Machine-learning estimates, not calculations

- bixbyite scandium sesquioxide, Sb at the Sc position paired with C at the O position: ML-estimated HSE06 hybrid DFT binding energy of the complex for C_{O}^6+ + Sb_{Sc}^2+ → (C_{O}-Sb_{Sc})^8+ (positive = bound) -2.89 eV
- β-gallium sesquioxide (space group No. 12), P at the O position paired with Fe at the Ga position: ML-estimated HSE06 hybrid DFT binding energy of the complex for neutral pair from neutral constituents (positive = bound) 0.36 eV